Crystal	Space group	Theory	Predicted electronic band gap [eV]
ZnMg₃La₄Sb₈	No. 12	ML-DFT (r2SCAN)	0.00
V₃Zr₂Si	No. 194	ML-DFT-PBEsol	0.00